Estimated by a model fitted to DFT

cubic Y2Ti2O7(100) covered by cubic NbN(100) was studied in surrogate r2SCAN+rVV10 (remark: this method failed a lab check: work of separation), where its W_sep equals 1.45 J/m^2.

Within surrogate r2SCAN+rVV10, cubic ThN(111) covered by cubic PtSn2(111) is found to have a W_sep of 2.46 J/m^2.

high-temperature BaSiO3(001) covered by trigonal MgO2H2(0001) was studied in surrogate r2SCAN+rVV10, where its W_sep equals 0.71 J/m^2.

Within surrogate r2SCAN+rVV10, hexagonal Pt2Si3(10-10) covered by L21 Co2MnSn(100) is found to have a W_sep of 3.57 J/m^2.